Calculated results with some random noise added

monoclinic HfO2, nearest-neighbor pair of Y in place of one Hf atom and substitutional C on the O sublattice by approximate HSE06 => binding energy of the -2 complex -0.08 eV